Estimates, from a fitted model

For each compound: ML-estimated band gap [eV]; ML-estimated low-frequency dielectric constant; ML-estimated formation enthalpy [eV/atom]; ML-estimated thermal conductivity k [W/(m K)]
Ni(NCO)2, 3.43, 5.2, -0.49, 5.6
Ce4Fe(SbS5)2, 1.21, 23.5, -1.61, 0.9
K(SiSe2)2, 2.66, 8.8, -0.84, 1.3
Ba2.13Sr0.87Fe2O8, 1.09, 17.9, -2.28, 1.8
Al0.87In0.13N (P6_3mc, no. 186), 4.70, 9.9, -1.42, 17
Na2TiSe2S, 1.42, 19.5, -1.35, 0.9
CeCuTe2, 0.92, 19.1, -1.13, 1.3
Cd0.59Ni0.41Ga2Se4, 1.94, 10.9, -0.69, 1.3
Ag0.3Li0.7NbO3, 2.93, 47.0, -2.56, 1.6
Ag0.5Cs1.5O, 2.17, 10.3, -1.09, 0.66
BaI0.1Cl0.9F, 7.13, 7.9, -3.60, 1.5
Ca10Ge16(Al2S17)3, 3.10, 11.8, -1.10, 1.0
Pr3WO6F3, 3.65, 20.2, -3.53, 1.6
SrTl1.8B0.2O4, 2.21, 17.9, -1.67, 1.5
Cd0.02Ga0.99Sb0.98Te0.01, 0.71, 15.9, -0.21, 15
BaMg2N2 (P-3m1, no. 164), 2.32, 18.3, -0.85, 4.8
Ca0.96Ba0.04S, 4.46, 9.9, -2.47, 10
K0.5Na0.5NO2, 3.12, 5.2, -0.96, 1.7
MgSe0.9O0.1, 4.35, 15.8, -1.62, 2.9
Lu0.43Tb0.57VO4, 3.56, 11.0, -3.16, 6.6
SmN0.5H1.5, 1.59, 19.8, -0.99, 4.0
BaLuAgSe3, 2.11, 14.2, -1.70, 1.0
Tl2Si0.15Sn0.85As2Se6, 1.17, 33.0, -0.30, 0.44
BaSr4Bi2S8, 1.69, 29.3, -1.70, 0.77
C0.2Si0.8O2, 8.08, 4.45, -2.79, 3.5
KLaZn2Cl2O3, 4.91, 11.1, -2.43, 1.8
BaGa2NiO5, 2.76, 12.5, -2.22, 2.7
LaGe3N5, 3.14, 14.9, -0.58, 7.2
KCl0.8I0.2, 7.18, 4.90, -2.14, 2.9
KSnAsSe5, 1.60, 15.1, -0.51, 0.72
Ga5SbTe4Se4, 1.51, 12.5, -0.55, 1.0
CoCuSe2O6, 2.87, 8.9, -1.00, 2.3